Machine-learning estimates, not calculations

L12 trinickel silicide (100)/cubic Ni$_3$Ge(100) interface
functional: estimated r²SCAN+rVV10
ideal work of separation (W$_{sep}$): 6.1 J/m^2

Pnma Cr3C2(001) on Fm-3m Au(110)
functional: estimated r²SCAN+rVV10
ideal work of separation (W$_{sep}$): 3.08 J/m^2